Estimates, from a fitted model

# ML-estimated fundamental gap [electron-volts]; ML-estimated static relative permittivity; ML-estimated enthalpy of formation [eV/at.]
CuBi(AsSe3)2 is 0.93, 29.9, -0.19
Si0.8Ga0.2 is 0.70, 15.0, 0.02
In1.84Au0.16O3 is 3.03, 15.7, -1.75
Ca3CrB0.15N2.85 is 0.98, 17.0, -1.08
monoclinic Ga1.91Al0.09O3 [No. 12] is 4.96, 11.1, -2.31
Ag2BaSiS4 is 2.40, 11.1, -1.06
Cs2PtO3 is 1.67, 8.0, -1.22
Eu2MnSi2S6O is 2.54, 9.3, -1.72
Eu0.2La0.8RhO3 is 1.28, 18.0, -2.43
Na2HgI4 is 2.84, 7.4, -0.96
MnZr0.75Ti0.25B2O6 is 2.92, 12.9, -2.85
Sr2TcO4 is 1.37, 18.2, -2.67
tetragonal Bi4BrCl2.97F0.03O4 [No. 129] is 3.06, 45.8, -1.34
Ca2GdO5 is 4.57, 14.0, -2.95
Ba2AsGaO5 is 4.08, 13.2, -2.52
K2Ge(AsS3)2 is 2.13, 12.2, -0.68
Re3S7I7 is 1.30, 7.7, -0.25
Al0.56In0.021Zr0.009Ga0.41N is 4.47, 9.9, -1.22
Li4Sb1.84P0.16O5 is 3.79, 9.3, -1.99
Ni3Co2O6 is 1.79, 10.1, -1.30
Na2Zn0.9Cd0.1Ge2Se6 is 2.37, 9.4, -0.71
Rb8CdPd2I12Br6 is 1.20, 7.1, -1.18
Ge0.9Sn0.1Bi4Te7 is 0.20, 164, -0.20
Si0.1Ge0.9O2 is 5.14, 7.3, -2.06